Machine-learning estimates, not calculations

Calculations on the X1 oxyorthosilicate-type La2SiO5(100)–Ce(001) interface with ML-predicted r2SCAN+rVV10 (remark: this method failed a lab check: a work of adhesion's change between two substrates) yield a W_sep of 1.22 J/m^2.
With ML-predicted r2SCAN+rVV10, we obtain for a TaN(11-20) (P-6m2)/orthorhombic HfTe5(021) stack a W_sep of 1.51 J/m^2.